# Machine-learning estimates for possibly hypothetical materials (not calculations)

formula	symmetry	method	reflectance (633 nm) [%]
TiMn4InSbN2	P31m	ML-r²SCAN	57
YCa3Zn	No. 164	ML-r²SCAN	65
Ba8Ca3La4ZnO24	P4/mmm	ML-r2SCAN+U	9
HfIr6InB	F-43m	ML-r²SCAN	51
Hf3Si4AsTe	No. 63	ML-r²SCAN	49
Mg6Mn2Pd	P-3m1	ML-r²SCAN	68
PtF	P21/m	ML-r2SCAN+rVV10	44
YCoCuGe2Pd3Pt2	No. 59	ML-r²SCAN	56
CaRu4Cu2Mg4	I-42m	ML-r²SCAN	59
Mg2Pt3P2	No. 12	ML-r²SCAN	49
RuTi2Se6	No. 12	ML-r2SCAN+rVV10	38
Pt2Cu5Ge	No. 55	ML-r²SCAN	65
TiZr6Zn2	No. 12	ML-r²SCAN	59
Cu3Ag2Sn2	No. 12	ML-r²SCAN	70
La9Al4Zn8Ir12	No. 189	ML-r²SCAN	57
Ba2Ir	No. 164	ML-r2SCAN+rVV10	35
Mn2Sm2Ge3	No. 63	ML-r²SCAN	48
SrBiGe	P4/nmm	ML-r2SCAN+rVV10	57
Mg2Ag5Cu4	No. 69	ML-r²SCAN	87
Sr2Au5Sb	No. 107	ML-r²SCAN	56
Ni9AgSi2	No. 123	ML-r²SCAN	68
MgZrAu2	No. 123	ML-r²SCAN	58
CuRh2Te4	No. 227	ML-r²SCAN	48
ZrOBi	No. 216	ML-r²SCAN	44